Surrogate-model predictions

Au [Fm-3m], Nb migration by the vacancy mechanism, fcc, on Au's site, paired with a vacancy of Au / estimated DFT-r2SCAN / migration barrier: 0.97 eV
zinc blende gallium(III) antimonide, complex of a manganese interstitial defect and a lithium interstitial defect (Mn_i–Li_i) / ML-estimated DFT-HSE06 (remark: shallow levels aren't counted) / (+/0) CTL above the VBM: 0.69 eV
2H-molybdenum(IV) sulfide, complex of a chlorine interstitial defect and carbon incorporated on the sulfur sublattice (Cl_i–C_S) / ML-predicted DFT-HSE06 / pairing energy (Fermi level at the valence band maximum, positive = bound): 1.23 eV
beta-trisilicon tetranitride [P6_3/m, #176], complex of a nitrogen vacancy defect and zinc incorporated on the silicon sublattice (Vac_N–Zn_Si) / surrogate DFT-HSE06 (remark: shallow levels aren't counted) / (-/2-) CTL above the VBM: 4.47 eV